Estimates, from a fitted model

For each compound: ML-estimated bandgap [electronvolts]; ML-estimated volume per atom [Å³]
FeS2Se9Si4Tl4, 1.6, 27
Ag3P15I2, 1.6, 22
SnNiBaS4, 1.5, 24
LaRb2Cl5, 6.7, 31
Zn2Y6Ca3Te14, 1.3, 31
ZrNa2Ba2Te5, 1.2, 34
P3As2O9, 5.3, 13.6
HgBeGeSe4, 1.9, 23
FeSe4V2, 0.56, 18.1
Rh3GdB4O12, 2.4, 10.1
Na2ZnGeS4, 3.2, 22
Ca0.3Sr0.7N2, 1.2, 14.6
Ga0.94B0.06Sb, 0.67, 28
CuAlEr3S7, 2.4, 20
Eu0.2Pr1.8SO2 [P-3m1, no. 164], 3.4, 18.7
Ga2Li2GeSe6, 2.6, 24
TiCo0.18Ni0.82O3, 2.3, 10.1
Na2CdSi, 0.64, 25
CdSe0.46O0.54, 1.5, 20
Fe2Ba2Ru2O9, 0.9, 14.5
Mn0.06Tl0.94SbSe2, 0.9, 28
AgNb2Lu6Tb5S22, 1.7, 22
Cu0.6Zn0.4Cr2S4, 1.3, 17.4
LaNdO3, 5.1, 16.0
Zr1.46Ta0.54N3.03O0.12, 1.8, 11.4
Mo2SnS8, 1.7, 24
Cs1.78Rb0.22GeSb2 [Ibam, no. 72], 1.0, 42
Ca2Sr2B4O10 [P2_1/c, no. 14], 6.2, 12.2
Ni4Eu8Sr5O21, 2.4, 13.5
BiHSe0.21S0.79, 0.9, 20
Y4EuS7, 1.8, 23
Y0.7Gd0.3F2, 2.0, 15.0